Compound & Space group & Case & Theory & Ionisation energy [eV] \\
\hline
Y2B4O9 & P-1 & (10-1) surface & ML-r2SCAN & 6.80 \\
RbMgScSe3 & P21/m & (101) surface & ML-r2SCAN & 4.53 \\